1. MgGeAsP in I212121, (102) surface: an ML model of the study of adsorption in HSE06+D4 (starting from r2SCAN's structures) E_ads(S) from HSE06+D4 -0.7 eV
2. RhGe in P21/c, (11-1) surface: an ML model of the study of adsorption in HSE06+D4 (starting from r2SCAN's structures) E_ads(H) from HSE06+D4 -0.3 eV
3. Ca2Au3P in Pmm2, (013) surface: ML-r2SCAN meta-GGA r²SCAN ΔE_ads(F) -2.1 eV
4. TiFeO3 in R-3, (0001) surface: ML-RPBE RPBE-calculated hydrogen adsorption energy ΔE_H* 0.3 eV
5. CaLa7Ge8P8Pd16 in P-1, (001) surface: ML-RPBE RPBE-calculated nitrogen adsorption energy ΔE_N* 0.3 eV
6. GaSi5 in Cmmm, (311) surface: ML-r2SCAN meta-GGA r²SCAN ΔE_ads(H) -0.6 eV
7. Pd3Sb2S2 in C2/m, (001) surface: ML-r2SCAN meta-GGA r²SCAN adsorption energy of OOH 3.9 eV
8. CoTcZr2 in Fm-3m, (110) surface: ML-r2SCAN meta-GGA r²SCAN ΔE_ads(O) -2.7 eV
9. AlSnLu in Cmm2, (010) surface: an ML model of the study of adsorption in HSE06 (starting from r2SCAN's structures) HSE06 adsorption energy of F -1.9 eV
10. CdAg2GeTe2Se2 in C2, (100) surface: an ML model of the study of adsorption in HSE06+D4 (starting from r2SCAN+rVV10's structures) E_ads(O) from HSE06+D4 1.7 eV
11. Y3Zr3Ti3B3N in P3m1, (01-11) surface: an ML model of the study of adsorption in HSE06 (starting from r2SCAN's structures) HSE06 adsorption energy of F -3.2 eV
12. GaRhCa in P4/nmm, (104) surface: an ML model of the study of adsorption in HSE06+D4 (starting from r2SCAN's structures) E_ads(F) from HSE06+D4 -2.3 eV
13. Lu4Al2C in I4/mmm, (001) surface: ML-RPBE RPBE-calculated oxygen adsorption energy ΔE_O* -2.3 eV
14. Pt3Al3Y2Ca4 in I212121, (012) surface: an ML model of the study of adsorption in HSE06+D4 (starting from r2SCAN's structures) E_ads(N) from HSE06+D4 -2.0 eV
15. Ni2Sc4Li3O3 in R-3m, (11-20) surface: ML-RPBE RPBE-calculated carbon adsorption energy ΔE_C* 2.1 eV
16. WVHf in Imma, (110) surface: an ML model of the study of adsorption in HSE06 (starting from r2SCAN's structures) HSE06 adsorption energy of H -1.2 eV
17. CrBa2Se4 in I4/mmm, (211) surface: an ML model of the study of adsorption in HSE06 (starting from r2SCAN's structures) HSE06 adsorption energy of H 0.3 eV
18. TaHfSb2 in C222, (010) surface: ML-RPBE adsorption energy of COOH calculated with the RPBE functional -1.7 eV
19. Ta7HfCa3BaKO24 in P21, (101) surface: ML-RPBE RPBE-calculated hydrogen adsorption energy ΔE_H* 0.5 eV
20. Rh10Ti7Se3 in Cm, (001) surface: an ML model of the study of adsorption in HSE06 (starting from r2SCAN's structures) HSE06 adsorption energy of F -0.3 eV
21. CuTi2B3 in Cmcm, (130) surface: ML-RPBE RPBE-calculated chlorine adsorption energy ΔE_Cl* -1.9 eV
22. ordered Cs1.5Na0.5CrO4 in P-3m1, (0001) surface: ML-RPBE RPBE-calculated oxygen adsorption energy ΔE_O* 3.6 eV
23. AuNaC2 in P4/mmm, (111) surface: ML-RPBE RPBE-calculated hydrogen adsorption energy ΔE_H* 0.3 eV
24. ZnTi11Rb2C2N10 in P4mm, (113) surface: ML-r2SCAN meta-GGA r²SCAN adsorption energy of OH -1.8 eV
25. NbP2 in C2/m, (20-1) surface: an ML model of the study of adsorption in HSE06 (starting from r2SCAN's structures) HSE06 adsorption energy of S -0.6 eV
26. Mn7SiMo9Pd6 in Pbam, (110) surface: ML-RPBE RPBE-calculated sulfur adsorption energy ΔE_S* -2.3 eV
27. NiZnSi2Se6 in C2/c, (010) surface: an ML model of the study of adsorption in HSE06+D4 (starting from r2SCAN's structures) E_ads of OH (HSE06+D4) 0.3 eV
28. IrPd8 in I4/mmm, (301) surface: ML-RPBE RPBE-calculated sulfur adsorption energy ΔE_S* -1.7 eV
29. Ag2PbSiO4 in I222, (010) surface: an ML model of the study of adsorption in HSE06 (starting from r2SCAN+rVV10's structures) HSE06 adsorption energy of O 3.3 eV
30. PtNiLu2O6 in P21/c, (11-3) surface: an ML model of the study of adsorption in HSE06+D4 (starting from r2SCAN's structures) E_ads of CO (HSE06+D4) -2.0 eV
31. Pt2NiSn in F-43m, (100) surface: ML-RPBE RPBE-calculated oxygen adsorption energy ΔE_O* 1.2 eV
32. Pu2NpCa3N6 in C2/m, (31-2) surface: ML-RPBE RPBE-calculated oxygen adsorption energy ΔE_O* -0.2 eV